Approximate values from a learned model for real and hypothetical materials:

We ran ML-r2SCAN+rVV10 on I41/amd Sn(101) on P63/mmc C(0001) (remark: this method failed a lab check) and found that its work of separation is 0.35 J/m².
We ran ML-r2SCAN+rVV10 on an orthorhombic RuB2 (110)/cubic Pd (111) stack (remark: this method failed a lab check) and found that its work of separation is 4.20 J/m².
We ran ML-r2SCAN+rVV10 on Pm-3m ScRh3(110) on P6/mmm NdGa2(10-12) (remark: this method failed a lab check) and found that its work of separation is 4.06 J/m².
We ran ML-r2SCAN+rVV10 on a cubic CsCl (110)/orthorhombic FeAs2 (010) stack (remark: this method failed a lab check) and found that its work of separation is 0.25 J/m².
We ran ML-r2SCAN+rVV10 on P42/mnm MgF2(110) on I-42d CuGaSe2(110) (remark: this method failed a lab check) and found that its work of separation is 0.36 J/m².
We ran ML-r2SCAN+rVV10 on an orthorhombic Y3Ge4 (001)/cubic PbS (100) stack (remark: this method failed a lab check) and found that its work of separation is 1.17 J/m².
We ran ML-r2SCAN+rVV10 on an orthorhombic SrSn (010)/cubic BaSnO3 (100) stack, coincidence cell 3 (remark: this method failed a lab check) and found that its work of separation is 2.00 J/m².
We ran ML-r2SCAN+rVV10 on a tetragonal CoSn2 (110)/rhombohedral CuRhO2 (01-12) stack (remark: this method failed a lab check) and found that its work of separation is 1.62 J/m².
We ran ML-r2SCAN+rVV10 on a hexagonal NbB2 (0001)/rhombohedral B (10-11) stack (remark: this method failed a lab check) and found that its work of separation is 4.99 J/m².
We ran ML-r2SCAN+rVV10 on an orthorhombic MoO3 (100)/cubic Mo3Si (110) stack (remark: this method failed a lab check) and found that its work of separation is 2.83 J/m².
When a cubic NaF (100)/cubic Cu (100) stack, coincidence cell 3 is calculated with ML-r2SCAN+rVV10 (remark: this method failed a lab check), the work of separation is 0.52 J/m².
We ran ML-r2SCAN+rVV10 on a cubic ZnTe (111)A/cubic Fe3Si (110) stack (remark: this method failed a lab check) and found that its work of separation is 1.59 J/m².
When a cubic CdSe (100)/cubic NiAl (110) stack is calculated with ML-r2SCAN+rVV10 (remark: this method failed a lab check), the work of separation is 1.25 J/m².
We ran ML-r2SCAN+rVV10 on Pnnm NiSb2(010) on Fm-3m Mg2Si(111) (remark: this method failed a lab check) and found that its work of separation is 0.90 J/m².
We ran ML-r2SCAN+rVV10 on P-3m1 CaMg2As2(0001) on I4/mmm Bi2O2Se(103) (remark: this method failed a lab check) and found that its work of separation is 1.04 J/m².
When a hexagonal NbAu2 (11-20)/tetragonal AgInTe2 (001) stack is calculated with ML-r2SCAN+rVV10 (remark: this method failed a lab check), the work of separation is 1.83 J/m².
We ran ML-r2SCAN+rVV10 on an orthorhombic BaNb2O6 (021)/tetragonal ZnP2 (001) stack, coincidence cell 2 (remark: this method failed a lab check) and found that its work of separation is 0.62 J/m².
We ran ML-r2SCAN+rVV10 on a hexagonal Ti (0001)/hexagonal BaAgSb (0001) stack (remark: this method failed a lab check) and found that its work of separation is 0.85 J/m².
When a hexagonal CaIn2P2 (0001)/cubic HfO2 (110) stack is calculated with ML-r2SCAN+rVV10 (remark: this method failed a lab check), the work of separation is 1.12 J/m².
We ran ML-r2SCAN+rVV10 on an orthorhombic Sb2Se3 (100)/orthorhombic CaPtO3 (010) stack (remark: this method failed a lab check) and found that its work of separation is 0.91 J/m².
We ran ML-r2SCAN+rVV10 on a cubic Cu (100)/cubic GaAs (111)B stack (remark: this method failed a lab check) and found that its work of separation is 2.07 J/m².
We ran ML-r2SCAN+rVV10 on C2/m MgV2O6(201) on Pm-3m BaSnO3(100) (remark: this method failed a lab check) and found that its work of separation is 0.92 J/m².
When Pm-3m SrZrO3(110) on Pnma SrTa2O6(001), fit 2 is calculated with ML-r2SCAN+rVV10 (remark: this method failed a lab check), the work of separation is 2.05 J/m².
When a tetragonal In (001)/orthorhombic BaTiO3 (100) stack is calculated with ML-r2SCAN+rVV10 (remark: this method failed a lab check), the work of separation is 0.74 J/m².